ML-r2SCAN with spin–orbit coupling gives rhombohedral CPN3 (space group R32) a valence spin splitting coefficient α of 0.0540 eV Å. ML-r2SCAN with spin–orbit coupling predicts that triclinic Ca9H11C3N4F3 (space group P1) has a valence spin splitting coefficient α of 0.0623 eV Å. ML-r2SCAN with spin–orbit coupling gives monoclinic FeAsSe4 (space group C2/c) a valence spin splitting coefficient α of 0.0000 eV Å. ML-r2SCAN with spin–orbit coupling predicts that cubic RhRbK2F6 (space group Fm-3m) has a valence spin splitting coefficient α of 0.0000 eV Å. ML-r2SCAN with spin–orbit coupling predicts that orthorhombic C2H6Br3RbSe (space group Pnma) has a valence spin splitting coefficient α of 0.0000 eV Å. ML-r2SCAN with spin–orbit coupling predicts that Ac3Bi2Ga3O12 (space group Ia-3d) has a valence spin splitting coefficient α of 0.0000 eV Å. ML-r2SCAN with spin–orbit coupling gives orthorhombic AlAcP2O8 (space group Imma) a valence spin splitting coefficient α of 0.0000 eV Å. ML-r2SCAN with spin–orbit coupling predicts that monoclinic UNaO3Br (space group P2_1/m) has a valence spin splitting coefficient α of 0.0000 eV Å. ML-r2SCAN with spin–orbit coupling predicts that monoclinic LiCeF5 (space group C2/c) has a valence spin splitting coefficient α of 0.0000 eV Å. ML-r2SCAN with spin–orbit coupling predicts that monoclinic Ra2SiO4 (space group P2_1/m) has a valence spin splitting coefficient α of 0.0000 eV Å. ML-r2SCAN with spin–orbit coupling predicts that monoclinic KBCF6 (space group P2_1/c) has a valence spin splitting coefficient α of 0.0000 eV Å. ML-r2SCAN with spin–orbit coupling predicts that tetragonal Li2NaAsS4 (space group I-42m) has a valence spin splitting coefficient α of 0.1021 eV Å. ML-r2SCAN with spin–orbit coupling predicts that trigonal CoMg2NaH8 (space group P-3m1) has a valence spin splitting coefficient α of 0.0000 eV Å. ML-r2SCAN with spin–orbit coupling predicts that triclinic Sn5H7N3O2 (space group P-1) has a valence spin splitting coefficient α of 0.0000 eV Å. ML-r2SCAN with spin–orbit coupling gives orthorhombic PaNa3Te4 (space group Cmmm) a valence spin splitting coefficient α of 0.0000 eV Å. ML-r2SCAN with spin–orbit coupling predicts that orthorhombic Mg2HgTe2Se (space group Cmc2_1) has a valence spin splitting coefficient α of 0.1599 eV Å. ML-r2SCAN with spin–orbit coupling predicts that rhombohedral AlYS3 (space group R-3) has a valence spin splitting coefficient α of 0.0000 eV Å. ML-r2SCAN with spin–orbit coupling gives Na3AlRh2O6 (space group C2/m) a valence spin splitting coefficient α of 0.0000 eV Å. ML-r2SCAN with spin–orbit coupling gives triclinic C26H30N12O8 (space group P-1) a valence spin splitting coefficient α of 0.0000 eV Å. ML-r2SCAN with spin–orbit coupling gives monoclinic ScLaNa2Te4 (space group P2/m) a valence spin splitting coefficient α of 0.0000 eV Å. ML-r2SCAN with spin–orbit coupling gives monoclinic C11H11FO2 (space group P2_1) a valence spin splitting coefficient α of 0.0113 eV Å. ML-r2SCAN with spin–orbit coupling gives K3BeCl5 (space group I4/mcm) a valence spin splitting coefficient α of 0.0000 eV Å. ML-r2SCAN with spin–orbit coupling predicts that rhombohedral Al2Mg2C2S (space group R-3m) has a valence spin splitting coefficient α of 0.0000 eV Å. ML-r2SCAN with spin–orbit coupling gives monoclinic SnSr2F8 (space group C2/m) a valence spin splitting coefficient α of 0.0000 eV Å. ML-r2SCAN with spin–orbit coupling gives triclinic C2H9Y5O7 (space group P-1) a valence spin splitting coefficient α of 0.0000 eV Å. ML-r2SCAN with spin–orbit coupling predicts that triclinic C10H14Ga2Cl4N2O4Ir (space group P-1) has a valence spin splitting coefficient α of 0.0000 eV Å. ML-r2SCAN with spin–orbit coupling predicts that monoclinic Cs2Ge5O11 (space group C2/m) has a valence spin splitting coefficient α of 0.0000 eV Å. ML-r2SCAN with spin–orbit coupling predicts that monoclinic Ti2H3AgN6O2 (space group P2_1/c) has a valence spin splitting coefficient α of 0.0000 eV Å. ML-r2SCAN with spin–orbit coupling predicts that C8H12MnN2O4S (space group Pmc21) has a valence spin splitting coefficient α of 0.0410 eV Å. ML-r2SCAN with spin–orbit coupling gives trigonal C6H18ClN3O7S (space group P31c) a valence spin splitting coefficient α of 0.0460 eV Å. ML-r2SCAN with spin–orbit coupling gives cubic NbCsN2 (space group Fd-3m) a valence spin splitting coefficient α of 0.0000 eV Å. ML-r2SCAN with spin–orbit coupling gives monoclinic Al2BaGe2O8 (space group C2/c) a valence spin splitting coefficient α of 0.0000 eV Å.